Crystal; Space group; Theory; Formation energy [eV per atom]
Al3Ti2Sc4B6; P-4m2, no. 115; ML-r²SCAN; -0.67
GaCa3N3; C2/m, no. 12; ML-r²SCAN; -0.94